copper scandium iridium oxide Cu<sub>3</sub>ScIr<sub>2</sub>O<sub>6</sub> (space group #193)
functional: ML-r²SCAN
predicted bandgap energy: 1.2 eV

amorphous Sb13Se44S35Te8
functional: ML-r2SCAN+rVV10
remark: a learned potential made the glass
per-atom formation energy: 0.0 eV per atom

uranium chromium oxide UCr<sub>2</sub>O<sub>9</sub> (space group #2)
functional: ML-r²SCAN
shear modulus G: 13 GPa

a-Se-Si (13 at.% Si, balance Se)
functional: an ML model of a learned potential
density: 3.7 g cm⁻³